Wherever a method is named below, the value is a machine-learned estimate of what it would give, not a calculation or measurement. Some random noise has been added.

Question: For a complex of one vacancy and two Al and two C on adjoining lattice sites in diamond-cubic Ge (Fd-3m, No. 227) (remark: all defects neutral), what is the total cluster binding energy in ML-HSE06? Answer: 0.4 eV.
ML-HSE06 predicts the Eb for neutral defects (isolated defects minus complex) for substitutional magnesium complexed with nitrogen at an interstitial site (Mg_Ge–N_i) in germanium to be about 1.8 eV.
In the ML-HSE06 description of substitutional carbon neighboring interstitial ruthenium in germanium (Ge), the binding energy (positive if they attract) (between neutral defects) is 1.0 eV.
For a cluster of one Te and three As substituted next to a vacancy in diamond-cubic germanium (remark: all defects neutral), the ML-HSE06 overall binding energy is 6.69 eV.
The ML-HSE06 binding energy (positive if they attract) (between neutral defects) for a complex of the zinc interstitial and the nitrogen interstitial in diamond-cubic germanium (#227) is 1.9 eV.
The binding energy of the complex (energy cost of separating the pair) for neutral defects that ML-HSE06 assigns to the complex formed by substitutional Cr and substitutional C in Ge is about 1.09 eV.
When an Au–Zn defect pair (Au(i)–Zn(i)) in zinc-blende SiGe (ordered arrangement of the alloy atoms) is treated with ML-HSE06, the E_bind (neutral defects, > 0 is attractive) is 1.2 eV.
At the ML-HSE06 level, the binding energy (positive if they attract) (between neutral defects) for the W-Sr pair (W_{Si}–Sr_{Ge}) in zinc-blende SiGe (long-range-ordered alloy) is 2.5 eV.
In this work, the binding energy (positive if they attract) (between neutral defects) for B on Ge's site next to B on Ge's site in diamond-cubic Ge (Fd-3m) at the ML-HSE06 level is -0.3 eV.
The ML-HSE06 data give the pair binding energy (neutral pair from neutral constituents, positive if bound) for an Au substitutional on Si paired with Mn in an interstitial position in zinc blende SiGe (F-43m, an ordered alloy) as 1.74 eV.
If ML-HSE06 is used for Cr on Si's site next to interstitial W in zinc-blende SiGe (F-43m, an ordered alloy), the resulting E$_{bind}$ (neutral defects, positive if bound) is 1.9 eV.
For the BV cluster in α-Ge after capturing an extra silver atom between lattice sites (remark: all defects neutral), the ML-HSE06 incremental interstitial binding energy is 3.88 eV.
For an interstitial H atom neighboring an interstitial Mn atom in Ge, the binding energy (positive if they attract) (between neutral defects) expected from ML-HSE06 is 2.0 eV.
Modelling a complex of substitutional hydrogen and iron in an interstitial position in Si with ML-HSE06, one finds that the binding energy (positive if they attract) (between neutral defects) is 2.9 eV.
The value we adopt for the ML-HSE06 cluster binding energy (isolated neutral vacancy and dopants minus the neutral cluster) of a single Be2PV defect in diamond-cubic Ge (Fd-3m) is about 2.8 eV.
